Estimates, from a fitted model

# ML-estimated forbidden gap [eV]; ML-estimated coefficient of linear thermal expansion [10⁻⁶/K]; ML-estimated average atomic volume [Å^3]
LuSc(RuO3)2 [P63cm, No. 185] = 0.68 8.0 11.34
PrEr3Si3O12 = 6.61 5.8 12.63
Rb2ZrBr6 = 3.41 36.1 34.1
YBe3P3 = 0.62 8.8 15.18
BaCa2P2 = 2.16 13.3 30.5
Na3SBr0.34Cl0.66 = 3.61 31.8 23.7
Pb4SBr6 [Imm2, No. 44] = 2.77 28.8 30.0
Li2OsO3 = 0.08 16.6 9.01